These calculated values have been blurred a little, so none is exact.

For Ga on Ge's site next to Sb on Ge's site in rutile GeO2 (P42/mnm), the approximate HSE06 binding energy (positive if they attract) (between neutral defects) is about 4.15 eV.
According to approximate HSE06, the metastable transition level below conduction band (-1/-2) for Mg<sub>Zr</sub>-Si<sub>Zr</sub> in monoclinic ZrO<sub>2</sub> (#14) equals about 3.63 eV.
The approximate HSE06 binding energy (positive if they attract) (between neutral defects) for In<sub>Si</sub>-P<sub>Si</sub> in diamond cubic Si is about 1.90 eV.
For the electron barrier from the lower sheet into the upper for a vertical MoTeSe/HfSe<sub>2</sub> heterostructure of monolayers, the approximate r2SCAN+rVV10 with HSE06 band edges value is about 0.16 eV.
The short answer is that the approximate r2SCAN (VASP, relaxed) segregation energy from the bulk for a-Ti<sub>0.33</sub>Si<sub>0.67</sub>/Si (contact sample 2, dopant: In_Si, plane 3, site 1, NN: 4 Si) is -0.5 eV.
The approximate HSE06 functional places the transition level below conduction band (+1/0) for Mg on Hf's site next to Si on Hf's site in monoclinic HfO2 (P21/c) (remark: the host may rearrange around Mg_Hf–Si_Hf(+1); a lower state of Mg_Hf–Si_Hf(+1) may be missing; the host may rearrange around Mg_Hf–Si_Hf(0)) at 4.69 eV.
Question: For Fe_Ga or Fe_In at the In<sub>0.25</sub>Ga<sub>0.75</sub>As/GaAs(001) interface (1.56×10¹⁴ per cm²), what is the energy relative to the main interface site (in place of Ga, in the interior of GaAs) in approximate HSE06? Answer: 0.08 eV.
For the work of separation of a Ru(0001) coating on BeO(10−10) (remark: this method failed a lab check: a work of adhesion's change between two substrates), approximate r2SCAN+rVV10 yields 0.62 J/m².
Turning to MgAg deposited on 6H-SiC(000-1) (remark: this method failed its lab check), the approximate r2SCAN with HSE06 band edges hole barrier amounts to 0.9 eV.
In approximate r2SCAN+rVV10 with HSE06 band edges, the electron barrier from the lower sheet into the upper associated with a vertical GaSe/Bi<sub>2</sub>Te<sub>3</sub> heterostructure of monolayers is about 1.43 eV.
Based on approximate r2SCAN, the shift of the band offsets (Al0.25Ga0.75As less GaAs) for the Al<sub>0.25</sub>Ga<sub>0.75</sub>As/GaAs(001) heterostructure with an interfacial As atom replaced by N (0.78×10¹⁴ per cm²) is estimated at 0.0 eV.
The shift of the band offsets (Ge less Si) that approximate r2SCAN assigns to interstitial O at the Ge/Si(110) interface (0.8×10¹⁴ per cm²) is -0.01 eV.
In the case of Pnma YCuS2(100) on C2/c Li3TaO4(001), the valence offset (film less substrate) from approximate r2SCAN+rVV10 with HSE06 band edges is 2.89 eV.
Based on approximate HSE06, the conduction band offset (AlN less GaN) for the AlN-on-GaN(0001) heterointerface is estimated at 1.5 eV.
Estimated transition level above valence band (+2/0) for La<sub>Hf</sub>-Mg<sub>Hf</sub> in m-HfO<sub>2</sub> (remark: the host may rearrange around La_Hf–Mg_Hf(+2); the host may rearrange around La_Hf–Mg_Hf(0)) (approximate HSE06): 0.30 eV.
Estimated segregation energy from the bulk for the Ga_Si defect coordinated to 1 Ge and 3 Si at site 1 in plane 2 of Si<sub>0.5</sub>Ge<sub>0.5</sub>/a-Ti<sub>0.62</sub>(Si,Ge)0.38 junction sample 3 (approximate r2SCAN (VASP, relaxed, force limit: 0.01)): about -0.26 eV.
